Machine-learning estimates, not calculations

At the ML-r²SCAN+rVV10 level, a film of copper(001) on V-terminated trivanadium silicide (001) (A15 type) (remark: this method has passed no lab check, and failed one on pairs that react) shows a work of separation of 3.7 J/m2.

At the ML-r²SCAN+rVV10 level, the hexagonal lithium peroxide (11-20)/cubic antiperovskite potassium auride oxide (110) interface shows a work of separation of 1.2 J/m2.

According to ML-r²SCAN+rVV10, the cubic CoGa(110)/cubic cesium chloride (100) interface (remark: this method failed a lab check: work of separation) has a work of separation of 0.4 J/m2.

At the ML-r²SCAN+rVV10 level, the orthorhombic Bi2GeO5(100)/B2 thallium chloride (100) interface shows a work of separation of 0.3 J/m2.

At the ML-r²SCAN+rVV10 level, the cubic iron rhodium (110)/tantalum nitride (10-11) [P-62m] interface shows a work of separation of 3.4 J/m2.

At the ML-r²SCAN+rVV10 level, the hexagonal chromium antimonide (0001)/tetragonal CuMnAs(100) interface shows a work of separation of 2.1 J/m2.

At the ML-r²SCAN+rVV10 level, the cubic Laves phase LuIr2(111)/hexagonal dihafnium sulfide (0001) interface shows a work of separation of 5.2 J/m2.

According to ML-r²SCAN+rVV10, the NaCl-type lanthanum bismuthide (100)/cubic Co2MnSi(111) interface has a work of separation of 2.3 J/m2.

At the ML-r²SCAN+rVV10 level, Fm-3m Co2MnGa(110) on R-3m Bi2Te3(0001) (remark: this method failed a lab check: work of separation) shows a work of separation of 1 J/m2.

At the ML-r²SCAN+rVV10 level, the hexagonal BaAgSb(0001)/monoclinic magnesium metavanadate (001) interface shows a work of separation of 0.5 J/m2.

According to ML-r²SCAN+rVV10, Fm-3m ZrB12(110) on P21/m ZrSe3(001) (remark: this method failed a lab check: work of separation) has a work of separation of 1.3 J/m2.

According to ML-r²SCAN+rVV10, the rhombohedral nickel subsulfide (10-11)/tetragonal SrNb4O6(001) interface has a work of separation of 1.7 J/m2.

According to ML-r²SCAN+rVV10, the cubic chromium nitride (100)/cubic lithium iodide (100) interface has a work of separation of 0.4 J/m2.

According to ML-r²SCAN+rVV10, P2/c ScNbO4(010) on P4/nmm Ba2OTe(001) has a work of separation of 0.9 J/m2.

At the ML-r²SCAN+rVV10 level, the fcc copper(111)/NiAs-type rhodium monotelluride (10-11) interface shows a work of separation of 2.3 J/m2.

According to ML-r²SCAN+rVV10, the hexagonal ruthenium(0001)/orthorhombic YCuS2(001) interface (remark: this method failed a lab check: work of separation) has a work of separation of 1.1 J/m2.

At the ML-r²SCAN+rVV10 level, the tetragonal trinickel phosphide (100)/cubic strontium sulfide (100) interface (remark: this method failed a lab check: work of separation) shows a work of separation of 1.4 J/m2.

According to ML-r²SCAN+rVV10, the cubic scandium trialuminide (111)/trigonal Co2AlSi2(01-11) interface has a work of separation of 2.6 J/m2.

According to ML-r²SCAN+rVV10, the orthorhombic silver copper sulfide (001)/cubic aluminum phosphide (111)B interface has a work of separation of 2.4 J/m2.

According to ML-r²SCAN+rVV10, the orthorhombic perovskite SRO(010)/orthorhombic platinum monogermanide (011) interface has a work of separation of 1.7 J/m2.

According to ML-r²SCAN+rVV10, the FeSi-type PdGa(111)/A15 tungsten(100) interface has a work of separation of 4.4 J/m2.

At the ML-r²SCAN+rVV10 level, the orthorhombic Y3Ge5(011)/chalcopyrite magnesium germanium arsenide (100) interface (remark: this method failed a lab check: work of separation) shows a work of separation of 1.5 J/m2.

According to ML-r²SCAN+rVV10, a film of gallium(010) on calcium zirconate (001) (orthorhombic perovskite type) (remark: this method failed a lab check: a work of adhesion's change between two substrates) has a work of separation of 1 J/m2.

According to ML-r²SCAN+rVV10, the orthorhombic SrSn(010)/tetragonal silver gallium selenide (101) interface (remark: this method failed a lab check: work of separation) has a work of separation of 0.9 J/m2.

According to ML-r²SCAN+rVV10, the tetragonal Nb4N5(001)/cubic tantalum carbide (100) interface has a work of separation of 2.2 J/m2.

At the ML-r²SCAN+rVV10 level, the orthorhombic vanadium monoboride (010)/tetragonal zinc tin arsenide (100) interface (remark: this method failed a lab check: work of separation) shows a work of separation of 3.2 J/m2.

At the ML-r²SCAN+rVV10 level, I4/mmm NbGa3(101) on I4/mmm Ba2ZrO4(001) (remark: this method failed a lab check: work of separation) shows a work of separation of 0.9 J/m2.

According to ML-r²SCAN+rVV10, the trigonal CaMg2Sb2(0001)/cubic lithium selenide (111) interface has a work of separation of 0.4 J/m2.

At the ML-r²SCAN+rVV10 level, the cubic iron rhodium (100)/Nowotny–Juza lithium zinc nitride (100) interface (remark: this method failed a lab check: work of separation) shows a work of separation of 2.9 J/m2.

According to ML-r²SCAN+rVV10, a film of bismuth(0001) on rhenium trioxide (110) (rhenium trioxide type) (remark: this method has passed no lab check, and failed one on pairs that react) has a work of separation of 0.4 J/m2.

According to ML-r²SCAN+rVV10, the cubic ZrRh3(111)/hexagonal La10Si8O3(10-10) interface has a work of separation of 3.3 J/m2.

At the ML-r²SCAN+rVV10 level, the hexagonal beryllium(0001)/hexagonal tantalum diboride (0001) interface shows a work of separation of 4.5 J/m2.